# ML estimates for possibly hypothetical materials

ML-r2SCAN run on K2LiIrH6 (space group Fm-3m, cubic) (remark: without LO-TO splitting) finished: highest-frequency Γ mode without LO–TO splitting = 1986 1/cm
ML-r²SCAN+rVV10 with HSE06 band edges run on Pm-3m KZnF3(100) on Pnma SrZrO3(010), fit 2 finished: valence band step from SrZrO3 to KZnF3 = -1.78 eV
ML-r2SCAN run on K2Cd2TeO6 (space group C2/m, monoclinic), neutral vacancy on the Cd sublattice, Cd-rich finished: formation energy = 5.52 eV
ML-HSE06+SOC run on Cd0.75Zn0.25Se/Al0.6875In0.3125As heterojunction, coherently strained to (001)-oriented InP (remark: this method failed a lab check) finished: conduction band step from Zn0.25Cd0.75Se to In0.3125Al0.6875As = 0.80 eV
ML-HSE06 run on amorphous Si–Al–Ti–O (23.2 at.% Si, 10.5 at.% Al, 1.4 at.% Ti and 64.9 at.% O) (remark: a learned potential made the glass) finished: estimated band gap (tail states included) = 4.85 eV
ML-HSE06 run on KTlF4(010) slab (space group P2_1/c, monoclinic), from the bulk band edges finished: ionization potential = 9.56 eV
ML-HSE06 run on LiScSSe (space group P3m1, trigonal) finished: estimated band gap Eg = 2.51 eV
ML-r2SCAN run on BaPd4As6 (space group C2/c, monoclinic) finished: formation energy from the elements = -0.60 eV per atom
ML-r2SCAN run on CaY5In6 (space group Immm, orthorhombic) finished: B0 = 57 GPa
ML-r2SCAN run on CaLa2ZnN (space group P4/mmm, tetragonal) finished: room-temperature resistivity = 75 uOhm cm
ML-r2SCAN run on Sc3Ge(110) slab (space group P4_2/n, tetragonal) finished: specific surface energy = 1.33 J/m2
ML-r²SCAN+rVV10 run on LiAl3Sb2Te2 (space group P-4m2), (114) surface finished: specific surface energy = 0.61 J/m2
ML-r2SCAN run on MnV6 (space group Cmcm, orthorhombic) (remark: without LO-TO splitting) finished: highest-frequency Γ mode without LO–TO splitting = 320 1/cm
ML-r2SCAN run on Sr2PtAl3 (space group R-3m, rhombohedral) finished: estimated band gap Eg = 0.00 eV
ML-r²SCAN with HSE06 band edges run on RhAs/AlN (0001) stack (remark: this method failed a lab check) finished: Ec − EF at the interface = 2.35 eV
ML-r²SCAN, quasi-harmonic to first order run on Ta3TiVMo12C5 (space group P3m1) finished: mean linear thermal expansion coefficient at 300 K from r2SCAN = 5.4 ×10⁻⁶ K⁻¹
ML-r²SCAN+rVV10 run on Ca2Sr4N3I3 (space group P-3m1, trigonal) finished: mh* = 11.3 m0
ML-r²SCAN with hybrid band edges run on a-Ti0.7Sc0.3O1.13N0.48 deposited on Si (remark: a learned potential made the glass; this method failed a lab check) finished: CBO (Ti0.7Sc0.3O1.13N0.48 relative to Si) = 0.01 eV
ML-r²SCAN with hybrid band edges run on a-Si0.8Sr0.2O1.8 deposited on 4H-SiC (remark: a learned potential made the glass; this method failed a lab check) finished: CBO (Si0.8Sr0.2O1.8 relative to 4H-SiC) = 2.42 eV
ML-r2SCAN run on Tl6Cu17Ag5F48 (space group P-43m, cubic) finished: estimated band gap Eg = 0.00 eV
ML-r²SCAN+rVV10 run on amorphous Te–Bi–O (21.1 at.% Te, 14.7 at.% Bi and 64.2 at.% O) (remark: a learned potential made the glass) finished: modulus of elasticity in tension = 41.3 GPa
ML-r2SCAN run on Tl2Ag2TiTe4 (space group P42/mcm) finished: B0 = 23.6 GPa
ML-r2SCAN run on La3Ti on amorphous ZrO2 (remark: a learned potential made the glass; this method failed a lab check) finished: eWF = 3.58 eV
ML-r²SCAN+rVV10 run on PdBi2 contact to single-layer α-In2Se3 (tetrahedral In down) finished: unrelaxed work of separation W_sep = 0.32 J/m2